Estimates, from a fitted model

For each compound: ML-estimated low-frequency dielectric constant; ML-estimated fundamental gap [eV]; ML-estimated modulus of compression [gigapascals]; ML-estimated indentation hardness [HV]
CoCaSiO4, 10, 3.94, 113, 797
Si3GePbSO12, 12, 4.90, 70, 657
CCl2, 3.5, 5.47, 8.4, 82
AgTa0.53Nb0.47O3, 410, 2.80, 154, 563
Zn2.98Fe0.02Br0.98O0.05 (No. 221), 15, 2.09, 43.0, 158
Sr5Ta1.68Nb2.32O15, 36, 4.04, 127, 755
GeBr3, 6.1, 3.85, 8.5, 53
CuSe4W, 13, 0.89, 32.5, 225
PbC3OS2Cl7, 7.7, 3.50, 10.7, 91
FeAl2Se4, 9, 1.93, 40.6, 296
NiGeLa2O6, 20, 3.26, 169, 883
LaTiAsO6, 21, 3.69, 129, 673
ErTeCl, 11, 2.08, 30.9, 183
AsO2F, 7.3, 4.76, 28.2, 402
Bi0.09Y0.91VO4, 12, 3.44, 133, 664
Na0.9Ag1.1MoO4, 8, 3.36, 63, 222